Predictions of a model fitted to DFT for possibly hypothetical materials (not calculations)

Y (0001) on top of Ti-ended tetragonal perovskite-type PbTiO3 (100); ML-r2SCAN+rVV10 (remark: this method failed a lab check); reversible work per unit area to separate the interface into two free surfaces: 3.0 J/m2
amorphous SiO2/HfO2 with an oxide layer of 75% Po and 25% V; ML-r2SCAN (remark: a learned potential made the glass; this method failed a lab check; the HfO2 is largely crystalline); threshold voltage shift ΔVth: -0.86 V
amorphous Si9P14Se77 (at.%); ML-r2SCAN+rVV10 (remark: a learned potential made the glass); modulus of elasticity in tension: 13 GPa
CaSn2O3 (Cmcm); ML-r2SCAN (remark: without LO-TO splitting); highest-frequency Γ mode without LO–TO splitting: 614 cm⁻¹